The following values are all machine-learning estimates of the named functional's results, rather than calculations or measurements. Some random noise has been added.

This section concerns Br on the Si sublattice with the Ru interstitial as its nearest neighbour in SiGe, ordered as zinc blende (the real alloy is random), whose neutral binding energy (referenced to the two isolated neutral defects, positive if pairing is favoured) in estimated HSE06 is about 1.81 eV.
The estimated HSE06 functional places the neutral-state binding energy for an interstitial Zr atom paired with one Br atom in place of a host Ge atom at nearest-neighbour distance in Ge at 2.9 eV.
Using estimated HSE06, we find that the total binding energy (energy released on assembling the neutral cluster from isolated neutral defects) for a complex of one vacancy and two C and two As on adjoining lattice sites in Ge is 3.6 eV.
Checked the estimated HSE06 trap binding energy (last interstitial only, all species neutral, positive if trapped) for an extra Cl atom between lattice sites held at the vacancy-centred ZnV cluster in Ge (Fd-3m) and got 3.17 eV.
For the neutral-pair binding energy of a complex of Au at a site normally held by Si and Al at an interstitial site at nearest-neighbour separation in Si (Fd-3m), estimated HSE06 yields 2.3 eV.
The estimated HSE06 trap binding energy (last interstitial only, all species neutral, positive if trapped) for an extra vanadium atom between lattice sites bound to a complex of one vacancy and one Se on adjoining lattice sites in germanium is about 3.0 eV.
Applied to a dopant-vacancy complex of composition AsS2V in silicon, estimated HSE06 gives the total neutral-cluster binding energy as 7.4 eV.
Next is Co at an interstitial site trapped by a monovacancy with two N substituted in its first shell in germanium, where estimated HSE06 puts the interstitial trapping energy (energy before capture minus energy after, neutral charge states throughout) at 2.4 eV.
For a single Cr interstitial held at a vacancy with four Bi on neighbouring lattice sites in silicon (remark: all defects neutral), we find the estimated HSE06 incremental interstitial binding energy to be 0.6 eV.
What does estimated HSE06 give for the pairwise binding energy of an interstitial Zr atom with the O_Si substitutional defect as its nearest neighbour in Si (Fd-3m) (remark: all defects neutral)? about 2.7 eV.
Question: For a vacancy on the Ge sublattice directly beside the Hf_i defect in SiGe, what is the complex binding energy (sum of the two neutral formation energies minus that of the neutral pair) in estimated HSE06? Answer: about 2.68 eV.
For interstitial Li added to the As2V cluster in Si, the estimated HSE06 interstitial binding energy (relative to the existing neutral cluster and a distant neutral interstitial, positive if bound) is 2.2 eV.
With the estimated HSE06 functional, the binding energy for one Hf atom in an interstitial position adjacent to In occupying one Si site in SiGe, ordered as zinc blende (the real alloy is random) (remark: all defects neutral) works out to 1.5 eV.
Our estimated HSE06 estimate of the neutral binding energy (referenced to the two isolated neutral defects, positive if pairing is favoured) for the nearest-neighbour configuration of a single Ca atom replacing Ge and vanadium on the Ge sublattice in Ge (Fd-3m) is 2.35 eV.
In estimated HSE06, the capture energy (drop in energy on adding one neutral interstitial to the neutral cluster) associated with a monovacancy with three Se substituted in its first shell in silicon after capturing a single S interstitial is 1.8 eV.
For the binding energy (neutral pair relative to its separate neutral parts, positive if bound) of the Ge monovacancy next to Pd on the Si sublattice in SiGe, estimated HSE06 yields 2.39 eV.
For Hf on a host lattice site and the Au interstitial side by side in silicon (remark: all defects neutral), we find the estimated HSE06 defect-pair binding energy to be 2.7 eV.
Estimated HSE06 | a complex of the Li interstitial and Bi substituting for Si at nearest-neighbour separation in SiGe, ordered as zinc blende (the real alloy is random) | pair dissociation energy (energy needed to split the neutral pair into isolated neutral defects) | about 0.0 eV
